Approximate values: calculated results with some random noise added.

The predicted binding energy (positive if they attract) (between neutral defects) for Cl on O's site next to Zr on Al's site in α-Al2O3 (R-3c), using approximate HSE, is 2.07 eV.
The approximate HSE prediction for the binding energy (positive if they attract) (between neutral defects) of the Si–Si complex (Si_Al–Si_Al) in AlAs is 0.15 eV.
The approximate HSE binding energy (positive if they attract) (between neutral defects) for the Mg–Si complex (Mg_Si–Si_C) in 4H-SiC is 1.0 eV.
This section concerns the C–Y complex (C_Al–Y_Al) in sapphire (Al2O3), whose binding energy (positive if they attract) (between neutral defects) in approximate HSE is about -0.12 eV.
Next is the Al–F complex (Al_Zn–F_O) in ZnO, where approximate HSE puts the binding energy (positive if they attract) (between neutral defects) at -0.94 eV.
